Approximate values: calculated results with some random noise added.

The approximate r2SCAN+rVV10 with HSE06 band edges number for the CBM of SnO relative to phosphorene of a SnO/phosphorene van der Waals heterostructure is 1.9 eV.
Here the CBM of CdCl$_2$ relative to In$_2$Se$_3$-tet for a CdCl$_2$/In2Se3-tet van der Waals heterostructure is given by approximate r2SCAN+rVV10 with HSE06 band edges as 0.78 eV.
Using approximate r2SCAN+rVV10 with HSE06 band edges, we find that the CBM of Mo$_{0.5}$W$_{0.5}$Te$_2$ relative to WSSe for a Mo$_{0.5}$W$_{0.5}$Te$_2$/WSSe van der Waals heterostructure is about 0.0 eV.
Note on a MoSe$_2$/BiTeCl van der Waals heterostructure: CBM of MoSe$_2$ relative to BiTeCl with approximate r2SCAN+rVV10 with HSE06 band edges is about 1.7 eV.
With the approximate r2SCAN+rVV10 with HSE06 band edges functional, the CBM of BiClTe relative to WSi$_2$N$_4$ for a BiClTe/WSi$_2$N$_4$ van der Waals heterostructure works out to -1.48 eV.
The table lists the approximate r2SCAN+rVV10 with HSE06 band edges CBM of WTeS relative to PdSe$_2$ for WTeS on PdSe2 as -0.46 eV.
Note on a BiOCl/PdS$_2$ van der Waals heterostructure: CBM of BiOCl relative to PdS$_2$ with approximate r2SCAN+rVV10 with HSE06 band edges is -0.80 eV.
This section concerns a WSSe/MoSeS van der Waals heterostructure, whose CBM of WSSe relative to MoSeS in approximate r2SCAN+rVV10 with HSE06 band edges is about 1.2 eV.
Approximate r2SCAN+rVV10 with HSE06 band edges predicts the CBM of antimonene relative to TeO$_2$ for an antimonene/TeO$_2$ van der Waals heterostructure to be 0.06 eV.
In approximate r2SCAN+rVV10 with HSE06 band edges, the CBM of ZrSSe relative to SnSe$_2$ associated with a ZrSSe/SnSe$_2$ van der Waals heterostructure is about -0.11 eV.
For a system consisting of a MoSeTe/WSe$_2$ van der Waals heterostructure, the approximate r2SCAN+rVV10 with HSE06 band edges CBM of MoSeTe relative to WSe$_2$ is about 0.0 eV.
Turning to a CaI$_2$/PtS$_2$ van der Waals heterostructure, the approximate r2SCAN+rVV10 with HSE06 band edges CBM of CaI$_2$ relative to PtS$_2$ amounts to about 1.43 eV.
The approximate r2SCAN+rVV10 with HSE06 band edges CBM of TiNBr relative to In$_2$Se$_3$-tet for TiNBr on In2Se3-tet (remark: unreliable, as it has next to no gap) is about -0.63 eV.
The approximate r2SCAN+rVV10 with HSE06 band edges functional places the CBM of PbO relative to ZrNBr for a PbO/ZrNBr van der Waals heterostructure at 2.8 eV.
For a CaFI/In2Se3-oct van der Waals heterostructure, the CBM of CaFI relative to In$_2$Se$_3$-oct expected from approximate r2SCAN+rVV10 with HSE06 band edges is about 3.27 eV.
Method: approximate r2SCAN+rVV10 with HSE06 band edges; property: CBM of In$_2$Se$_3$-oct relative to GeH; structure: In2Se3-oct on GeH (remark: unreliable, as it has next to no gap); value: about -1.81 eV.
Entry for a WS$_2$/SnSe van der Waals heterostructure: approximate r2SCAN+rVV10 with HSE06 band edges CBM of WS$_2$ relative to SnSe = -0.41 eV.
Result for a phosphorene/PtSeTe van der Waals heterostructure, approximate r2SCAN+rVV10 with HSE06 band edges level, CBM of phosphorene relative to PtSeTe: 0.41 eV.
